Machine-learning estimates, not calculations

formula; functional; remark; work of separation W_sep [J m-2]
trigonal Sc2C(0001)/cubic TbZn(100) stack; surrogate r²SCAN+rVV10; -; 2.3
cubic Pd3Sn(100)/cubic LuPd(110) stack; surrogate r²SCAN+rVV10; -; 3.7
hexagonal Ti2GaC(0001)/hexagonal Ti(10-11) stack; surrogate r²SCAN+rVV10; -; 4.4
P41212 Ti5Si4(001) on I4/mmm Ba2HfS4(001); surrogate r²SCAN+rVV10; this method failed a lab check: work of separation; 1.6
orthorhombic ScGe(010)/hexagonal YB2(11-20) stack; surrogate r²SCAN+rVV10; -; 2.3
R-3m CdCl2(0001) on Pnma Ca2GeO4(100); surrogate r²SCAN+rVV10; -; 0.3
hexagonal CaAgAs(10-10)/hexagonal SrCuAs(0001) stack; surrogate r²SCAN+rVV10; -; 1.7
cubic LaMg2(110)/monoclinic Ta2Se3(10-1) stack; surrogate r²SCAN+rVV10; -; 1.5
cubic RaF2(111)/cubic NaI(100) stack; surrogate r²SCAN+rVV10; -; 0.5
orthorhombic CaTi2O4(001)/trigonal Sc2C(0001) stack; surrogate r²SCAN+rVV10; -; 2.2
orthorhombic BaZnOS(010)/monoclinic In6S7(001) stack; surrogate r²SCAN+rVV10; -; 0.5
cubic Rb2S(111)/orthorhombic PdF4(100) stack; surrogate r²SCAN+rVV10; -; 2.1
orthorhombic BeSiN2(100)/monoclinic AlNbO4(20-1) stack; surrogate r²SCAN+rVV10; -; 1.1
cubic Na(110)/orthorhombic PtGe2(101) stack; surrogate r²SCAN+rVV10; -; 1.4
I4/mcm KInTe2(110) on P42/mnm MgH2(101); surrogate r²SCAN+rVV10; -; 0.5
tetragonal Ta2Se(001)/cubic ScNi2(111) stack; surrogate r²SCAN+rVV10; -; 1.4
monoclinic BaBiO3(001)/hexagonal AlN(0001)A stack; surrogate r²SCAN+rVV10; -; 2.4
cubic GaAs(110)/orthorhombic OsSb2(110) stack; surrogate r²SCAN+rVV10; -; 0.7
Pm-3m ScPt(110) on Fm-3m NdSb(100); surrogate r²SCAN+rVV10; -; 1.5
P6/mmm YCu5(10-10) on P6/mmm LaCu2(10-11); surrogate r²SCAN+rVV10; -; 2.4
tetragonal MoSi2(101)/orthorhombic Ag3Sn(001) stack; surrogate r²SCAN+rVV10; -; 1.9
Fm-3m YSe(100) on C2/c NdB3O6(10-1); surrogate r²SCAN+rVV10; this method failed a lab check: work of separation; 0.8
cubic HfMo2(111)/cubic NaF(100) stack; surrogate r²SCAN+rVV10; this method failed a lab check: work of separation; 1
P6/mmm NbB2(0001) on Cmc21 Si2N2O(100); surrogate r²SCAN+rVV10; this method failed a lab check: work of separation; 3.5